At the ML-r²SCAN with HSE06's shift level, amorphous Zn38In33Sn21Ni8 oxide (remark: a learned potential made the glass; this method failed a lab check) shows a predicted optical band gap (Tauc) of 2.1 eV.

At the ML-r2SCAN level, Ge2BAsO8 [P-4] shows a static relative permittivity of 5.6.

According to ML-r2SCAN, a (114)-oriented surface of CaCo4B (calcium cobalt boride) [P-4m2] has a workfunction of 3.5 eV.

According to ML-r2SCAN, ordered K2Cd0.5Zn0.5Ge [C2/m] has a predicted energy gap of 0.4 eV.